Surrogate-model predictions

- Pm-3m TbHg(110) on P6/mmm LaGa2(0001): surrogate r²SCAN+rVV10 work of separation 2.09 J/m²